* CaDy16ZrSe9S18 [P1]: ML-r²SCAN hole mass 1.0 m_e
* Ba₁₄Na₅Hf₇Pb₇AuO₄₆ [P2₁2₁2, No. 18]: ML-r²SCAN hole mass 3.0 m_e
* SrW(PO₄)₂ [C2/m, No. 12]: ML-r²SCAN hole mass 10 m_e
* Ni2HgWO6 [I4mm]: ML-r2SCAN+U hole mass 2.7 m_e
* SiRuSe₃O₁₂ [P1̄, No. 2]: ML-r2SCAN+rVV10 hole mass 9 m_e
* Rb₇Sr₇NbSI₂₃ [Pnma, No. 62]: ML-r2SCAN+rVV10, averaged at 300 K mean hole mass 16 mₑ
* Cs₃Rb₂Tl₃F₁₀ [Pm, No. 6]: ML-r²SCAN hole mass 1.6 m_e
* C9H16N2O6 [Cc]: ML-r2SCAN+rVV10 hole mass 10 m_e
* BaSr3S4 [Cmmm], carriers: holes: ML-HSE06 with spin-orbit coupling where it matters, averaged at 300 K, over all directions mean hole mass in HSE06 0.9 mₑ
* Ca₂VMgF₈ [P1̄, No. 2]: ML-r²SCAN hole mass 36 m_e
* Rb₂PbGeCl₆ [P2₁/c, No. 14]: ML-r2SCAN+rVV10 hole mass 0.27 m_e
* NaYZnBr₆ [P3̄1c, No. 163]: ML-r2SCAN+rVV10 hole mass 3.0 m_e
* Mn₂Ga₃Sb(PO₄)₆ [C2, No. 5]: ML-r2SCAN+U hole mass 17 m_e
* ZnIn2Cl2F2 [C2/m]: ML-r2SCAN+rVV10 hole mass 1.0 m_e
* SmCrO3 [Pnma]: ML-r2SCAN+U hole mass 4 m_e
* Mg₈Te₃SO₄ [P1̄, No. 2]: ML-r²SCAN hole mass 0.7 m_e
* Rb₂NaInAs₂ [Ibam, No. 72]: ML-r2SCAN+rVV10 hole mass 1.2 m_e
* SrY2O4 [Cmcm]: ML-r²SCAN hole mass 3.1 m_e
* Al2GeSe4 [Cccm]: ML-r²SCAN hole mass 0.6 m_e
* Pr₃Si₂S₈I [C2/c, No. 15]: ML-r²SCAN hole mass 1.9 m_e
* Na₃Sc₃TiSe₈ [R3̄m, No. 166]: ML-r²SCAN hole mass 0.5 m_e
* TaCN₃ [P1̄, No. 2]: ML-r2SCAN+rVV10 hole mass 1.1 m_e
* Y2Te4SO14 [P-1]: ML-r²SCAN hole mass 6 m_e
* Hg₃W₄S₈ [R3m, No. 160]: ML-r2SCAN+rVV10 hole mass 0.8 m_e